Estimates, from a fitted model

For each compound: ML-estimated shear modulus [GPa]; ML-estimated formation enthalpy [eV atom⁻¹]; ML-estimated mean atomic volume [Å³]; ML-estimated highest phonon frequency ω_max [cm⁻¹]; ML-estimated melting point [K]
H3K2O3Rb = 12 -1.48 14.51 2884 670
B$_4$O = 180 -0.89 7.54 1213 2200
Sr$_3$Fe$_2$Ir$_3$RuO$_{14}$ = 53 -1.81 12.31 725 1500
Y6TeO12 = 79 -3.48 13.45 716 2500
LiSrF$_3$ = 47 -3.83 11.68 397 1200
C2GaHf3 = 120 -0.96 14.94 609 2700
Sc$_2$Al$_5$Ag$_2$ = 58 -0.43 17.65 350 1400
BeZn$_4$O$_4$S = 51 -1.86 12.31 738 1800
F-43m ZrZnNi2Sb2 = 50 -0.60 18.36 243 1400
KMnI2Cl = 8 -1.39 33.4 238 810
ZrFe = 65 -0.19 16.30 216 1800
La$_{0.12}$Ce$_{0.88}$O$_{1.97}$ = 78 -3.79 13.57 525 2700
SrZnCl$_4$ = 12 -2.14 26.2 295 850
Bi$_3$STe$_5$ = 16 -0.17 32.1 202 840
NH2 = 6.8 -0.13 7.92 3485 250
Sc2GaN = 80 -1.35 15.51 496 2000
InB$_2$Ru$_2$ = 100 -0.24 11.87 726 1700
Li4Eu3P4 = 35 -1.16 20.3 359 1500
Sc$_2$Ni (Fd$\bar{3}$m, no. 227) = 25 -0.37 18.86 255 1300
Fe$_7$Ga = 68 -0.06 12.16 306 1500
HfSi$_2$C = 90 -0.41 14.16 662 1900
Zn$_{0.99}$Mn$_{0.01}$ = 42 -0.06 15.11 162 710
Ho0.5Sm0.5 = 21 -0.05 31.9 124 1400
CuGeF$_6$ = 24 -2.39 12.22 697 800